Machine-learning estimates, not calculations

formula, space group, case, theory, result
wurtzite AlN, -, Mo on Al's site next to N on Al's site, estimated HSE06, binding energy of the pair in charge state +1 1.34 eV
Cu2O, Pn-3m, substitutional Cl on the O sublattice beside an Al atom occupying a Cu site, ML-HSE06, fixed-charge binding energy for Al_Cu(0) + Cl_O(+1) → Al_Cu–Cl_O(+1) 0.8 eV
zinc-blende ZnS, -, Ag_Zn substitution next to Ge replacing a Zn atom, ML-HSE06, energy gain upon Ag_Zn(-1) + Ge_Zn(0) → Ag_Zn–Ge_Zn(-1) 0.22 eV
wurtzite GaN, -, Ca_Ga-C_i complex, ML-predicted HSE06, binding energy in the neutral charge state 2.47 eV
diamond cubic Si, -, W_Si-V_Si complex, ML-estimated HSE06, binding energy (positive if they attract) (between neutral defects) 3 eV
baddeleyite-type HfO2, -, Si on the O site beside Re on the Hf site, ML-predicted HSE06, binding energy evaluated at mid-gap 1.7 eV
anatase TiO2, I41/amd, C interstitial beside La in place of one Ti atom, surrogate HSE06, binding energy with the Fermi level at the conduction band's bottom 0.32 eV
β-Ga2O3, -, single Cr interstitial as a nearest neighbour of an extra Na atom between lattice sites, ML-HSE06, binding energy when E_F lies at the conduction band's bottom 0.26 eV